A fitted model's guesses (not simulated directly).

crystal & symmetry & case & functional & remark & result \\
\hline
HgSe5 & P3221 & - & ML-HSE06 & - & predicted bandgap 1.57 eV \\
C₁₄H₁₅NO₃S & P2₁, monoclinic & - & ML-PBEsol & - & bulk modulus B 10.5 GPa \\
Bi₃F₁₂Y & R3̄c, rhombohedral & - & ML-r²SCAN & - & bulk modulus B 72 GPa \\
B₄BaNiO₁₂Po₂ & R3m, rhombohedral & (0001) face, from the bulk band edges & ML-r²SCAN & - & VBM depth below vacuum 4.70 eV \\
C₄Ti₃W & R3̄m, rhombohedral & - & ML-r²SCAN & - & ΔE_f -0.79 eV atom⁻¹ \\
Ga₂P₄Sr₃ & C2/c, monoclinic & Se_P defect & ML-HSE06 & further charges may be stable & transition level ε(1+/0) measured from the VBM 1.56 eV \\
amorphous N0.8Y0.2O2.3 on monolayer WSe2 & - & - & ML-r2SCAN with hybrid band edges & a learned potential made the glass; this method failed a lab check & conduction band offset (N₀.₈Y₀.₂O₂.₃ minus WSe₂) 0.80 eV \\
CuNi₂O₃ & P3̄m1, trigonal & at a temperature of 300 K & ML-r2SCAN+U & - & lattice thermal conductivity κ_pure of isotopically pure material 14.5 W m-1 K-1 \\
AlBa₂IO₆ & Fm3̄m, cubic & - & ML-r²SCAN & without LO-TO splitting & highest optical phonon frequency at Γ 687 cm-1 \\
Ba₂MnS₃ & Pnma, orthorhombic & - & ML-r2SCAN+rVV10 & - & effective mass of electrons 0.66 m₀ \\
Mg3Ga3Ni4Ir2 & P2 & (10-1) surface & ML-r²SCAN & - & workfunction 4.12 eV \\
Br₆CrCs₂Tl & P2₁/c, monoclinic & - & ML-HSE06 & - & predicted bandgap 2.26 eV \\
trisodium trithioarsenite & P2₁3, cubic & (201) face & ML-r²SCAN & - & VBM depth below vacuum 4.53 eV \\
HfZnGa2CoRh & P4mm & - & ML-r²SCAN & - & bulk modulus B 150 GPa \\
AgLaSn₃ & I4mm, tetragonal & - & ML-r²SCAN & - & ΔE_f -0.35 eV atom⁻¹ \\
strontium magnesium tungstate & P2₁/c, monoclinic & Mgᵢ migration, ion charge: 2, path: the easiest & ML-HSE06 on a learned potential's paths & - & E_mig 0.84 eV \\